Surrogate-model predictions

CdS(11-20) [P6_3mc]/HfO2(111) [P2_1/c] interface; surrogate r²SCAN+rVV10; ideal work of separation 0.59 J m-2
RuAl(111) [Pm-3m]/InP(111)A [F-43m] interface; surrogate r²SCAN+rVV10 (remark: this method failed a lab check: work of separation); ideal work of separation 3.74 J m-2
Hf2Si(211) [I4/mcm]/MgTa2O6(100) [P4_2/mnm] interface; surrogate r²SCAN+rVV10 (remark: this method failed a lab check: work of separation); ideal work of separation 1.93 J m-2
MoGe2(001) [Pnma]/CoSi(111) [P2_13] interface; surrogate r²SCAN+rVV10; ideal work of separation 4.03 J m-2
PtSb(10-10) [P6_3/mmc]/Nb3Al2C(110) [P4_132] interface; surrogate r²SCAN+rVV10; ideal work of separation 2.8 J m-2
Nb3Sn(110) [Pm-3n]/Na3OCl(110) [Pm-3m] interface; surrogate r²SCAN+rVV10 (remark: this method failed a lab check: work of separation); ideal work of separation 1.57 J m-2
P42/mnm RuO2(100) on Pm-3m TiRu(111); surrogate r²SCAN+rVV10; ideal work of separation 4.93 J m-2
AuSn4(001) [Ccce]/In(001) [I4/mmm] interface; surrogate r²SCAN+rVV10; ideal work of separation 0.97 J m-2
Nb(110) [Im-3m]/CuMnAs(100) [P4/nmm] interface; surrogate r²SCAN+rVV10; ideal work of separation 3.3 J m-2
Pd16S7(110) [I-43m]/PdHg(111) [P4/mmm] interface; surrogate r²SCAN+rVV10; ideal work of separation 2.66 J m-2
NbO(100) [Pm-3m]/Cd(0001) [P6_3/mmc] interface; surrogate r²SCAN+rVV10; ideal work of separation 1.98 J m-2
YB6(110) [Pm-3m]/V3B2(110) [P4/mbm] interface; surrogate r²SCAN+rVV10; ideal work of separation 4.64 J m-2
Pt(100) [Fm-3m]/SrN6(001) [Fddd] interface; surrogate r²SCAN+rVV10 (remark: this method failed a lab check: work of separation); ideal work of separation 0.95 J m-2
SrCN2(01-12) [R-3m]/LaTaO4(100) [P2_1/c] interface; surrogate r²SCAN+rVV10; ideal work of separation 1.37 J m-2
CsPbCl3(100) [Pm-3m]/AgGaS2(101) [I-42d] interface; surrogate r²SCAN+rVV10; ideal work of separation 0.51 J m-2
Zr2InN(0001) [P6_3/mmc]/BaTiO3(100) [P4mm] interface; surrogate r²SCAN+rVV10 (remark: this method failed a lab check: work of separation); ideal work of separation 3.34 J m-2
YRh2(111) [Fd-3m]/Ru(0001) [P6_3/mmc] interface; surrogate r²SCAN+rVV10; ideal work of separation 3.86 J m-2
Ni5Ge3(100) [C2]/CuBS2(103) [I-42d] interface; surrogate r²SCAN+rVV10 (remark: this method failed a lab check: work of separation); ideal work of separation 1.66 J m-2
NbAs(101) [I4_1md]/Pr2O2Te(103) [I4/mmm] interface; surrogate r²SCAN+rVV10 (remark: this method failed a lab check: work of separation); ideal work of separation 1.13 J m-2
Fm-3m Pb(110) on Fddd InOF(101); surrogate r²SCAN+rVV10 (remark: this method failed a lab check: work of separation); ideal work of separation 0.74 J m-2
P63mc Ru7B3(10-10) on P63/mmc K3Sb(10-11); surrogate r²SCAN+rVV10 (remark: this method failed a lab check: work of separation); ideal work of separation 1.41 J m-2
NaHF2(11-20) [R-3m]/WSe2(0001) [P6_3/mmc] interface; surrogate r²SCAN+rVV10; ideal work of separation 0.26 J m-2
K(110) [Im-3m]/Mg2Si(110) [Fm-3m] interface; surrogate r²SCAN+rVV10 (remark: this method failed a lab check: work of separation); ideal work of separation 0.65 J m-2
BaB2Se6(001) [Cmce]/AlInP2(100) [P-4m2] [zincblende (110)] interface; surrogate r²SCAN+rVV10; ideal work of separation 0.55 J m-2